Surrogate-model predictions for known or invented materials:

## BaMgPdAu [R3m]
ML-r²SCAN results
formation energy: -0.7 eV per atom

## monoclinic SrIn₂As₂ [P2₁/m]
ML-r2SCAN+rVV10 results
mean electron effective mass: 0.15 electron masses

## trigonal Ba₃Sn₂ [P-3m1]
ML-r2SCAN+rVV10 results
remark: without LO-TO splitting
highest zone-center phonon frequency: 124 cm⁻¹

## monoclinic TaVRu₂Sb₂ [Pm], evaluated at temperature T = 300 K
ML-r²SCAN results
isotopically pure lattice thermal conductivity: 14 W/(m K)

## tetragonal La₅Gd₄Si₄ [I4/m]
ML-r²SCAN results
formation energy: -0.5 eV per atom

## InAs0.75Sb0.25/In0.1875Al0.8125As0.3125Sb0.6875 on GaSb(001)
ML-HSE06 with spin–orbit coupling results
remark: this method failed a lab check
hole barrier from the first layer into the second: 0.1 eV

## amorphous MgO-WO₃ (molar ratio 88:12)
ML-r²SCAN results
remark: a learned potential made the glass
static dielectric constant: 11

## orthorhombic WMn₂ [Pnma]
ML-r²SCAN results
mean linear thermal expansion at 300 K: 9 ppm/K